Surrogate-model predictions

ML-predicted r2SCAN+rVV10 run on cubic LaTe(100) on cubic BaF2(110) (remark: this method failed a lab check: work of separation) finished: work of separation = 0.6 J/m²
ML-predicted r2SCAN+rVV10 run on hexagonal PdTe(10-10) on orthorhombic InGaN2(010) [wurtzite (10-10)] (remark: this method failed a lab check: work of separation) finished: work of separation = 1.3 J/m²
ML-predicted r2SCAN+rVV10 run on cubic Mg3NF3(100) on tetragonal LaOCl(001) finished: work of separation = 0.5 J/m²
ML-predicted r2SCAN+rVV10 run on cubic Nb(111) on tetragonal NbAs(103) finished: work of separation = 3.2 J/m²
ML-predicted r2SCAN+rVV10 run on hexagonal AlTi4N3(0001) on tetragonal Hf2Si(211) finished: work of separation = 4.3 J/m²
ML-predicted r2SCAN+rVV10 run on Fm-3m RbH(110) on I-42m Cu2HgSiTe4(001) finished: work of separation = 0.9 J/m²
ML-predicted r2SCAN+rVV10 run on tetragonal Nb5Si3(110) on tetragonal Nb3Si2(100) finished: work of separation = 4 J/m²
ML-predicted r2SCAN+rVV10 run on Pm-3n Nb3Ge(111) on P63/mmc Sm(0001) finished: work of separation = 3 J/m²
ML-predicted r2SCAN+rVV10 run on tetragonal Bi2OS2(001) on tetragonal ZnSnP2(100) finished: work of separation = 0.3 J/m²
ML-predicted r2SCAN+rVV10 run on Ag(001)/B-terminated MoB2(0001) stack (remark: this method has passed no lab check, and failed one on pairs that react) finished: work of separation = 2.3 J/m²
ML-predicted r2SCAN+rVV10 run on Pm-3m HoRh(110) on P63/mmc SrCuAs(10-12) (remark: this method failed a lab check: work of separation) finished: work of separation = 1.8 J/m²
ML-predicted r2SCAN+rVV10 run on tetragonal TiSb2(101) on hexagonal InGaO3(10-12) (remark: this method failed a lab check: work of separation) finished: work of separation = 1.7 J/m²
ML-predicted r2SCAN+rVV10 run on Pm-3m LaPb3(110) on I4/mcm Hf2Ge(211) finished: work of separation = 2 J/m²
ML-predicted r2SCAN+rVV10 run on rhombohedral Y2C(10-14) on tetragonal Mo5Ge3(110) finished: work of separation = 2.6 J/m²
ML-predicted r2SCAN+rVV10 run on cubic ScAl3(110) on cubic LaPd3(110) finished: work of separation = 3.9 J/m²
ML-predicted r2SCAN+rVV10 run on cubic Ta(110) on cubic Ti3InN(100) finished: work of separation = 4 J/m²
ML-predicted r2SCAN+rVV10 run on Pm-3m TbHg(111) on P63/mmc Tm(0001) finished: work of separation = 2.3 J/m²
ML-predicted r2SCAN+rVV10 run on trigonal MgO2H2(0001) on monoclinic InTaO4(010) finished: work of separation = 0.6 J/m²
ML-predicted r2SCAN+rVV10 run on Cmcm ScSi(010) on P63mc ZnS(10-10) (remark: this method failed a lab check: work of separation) finished: work of separation = 1.5 J/m²
ML-predicted r2SCAN+rVV10 run on cubic LaRh2(110) on cubic ZrB12(110) finished: work of separation = 4.1 J/m²
ML-predicted r2SCAN+rVV10 run on cubic Li2Se(110) on cubic TmNiSb(110) finished: work of separation = 1.3 J/m²
ML-predicted r2SCAN+rVV10 run on I4/mmm WSi2(001) on Cmcm CaSO4(001) (remark: this method failed a lab check: work of separation) finished: work of separation = 0.4 J/m²
ML-predicted r2SCAN+rVV10 run on cubic Nb3Al2C(110) on cubic GeTe(110) (remark: this method failed a lab check: work of separation) finished: work of separation = 2.1 J/m²
ML-predicted r2SCAN+rVV10 run on P-31m Ta2N(0001) on P42/nmc ZrO2(100) (remark: this method failed a lab check: work of separation) finished: work of separation = 2.7 J/m²
ML-predicted r2SCAN+rVV10 run on hexagonal WC(10-10) on tetragonal Ti2N(111) finished: work of separation = 5.2 J/m²
ML-predicted r2SCAN+rVV10 run on K(110)/CdF2(111) stack (remark: this method failed a lab check: a work of adhesion's change between two substrates) finished: work of separation = 1.6 J/m²
ML-predicted r2SCAN+rVV10 run on orthorhombic TiB(001) on rhombohedral CaSnF6(01-12) (remark: this method failed a lab check: work of separation) finished: work of separation = 3.6 J/m²
ML-predicted r2SCAN+rVV10 run on Au(001)/C54-structured TiSi2(001) stack (remark: this method has passed no lab check, and failed one on pairs that react) finished: work of separation = 2.7 J/m²
ML-predicted r2SCAN+rVV10 run on P63/mmc Ti(10-10) on Fd-3m LuIr2(110) finished: work of separation = 5.6 J/m²
ML-predicted r2SCAN+rVV10 run on cubic BaF2(111) on rhombohedral MgAl2Se4(0001) finished: work of separation = 0.2 J/m²
ML-predicted r2SCAN+rVV10 run on hexagonal Tm(0001) on hexagonal LaZn5(10-10) finished: work of separation = 2.8 J/m²
ML-predicted r2SCAN+rVV10 run on cubic TiRu(100) on tetragonal Bi2O2Te(101) (remark: this method failed a lab check: work of separation) finished: work of separation = 3 J/m²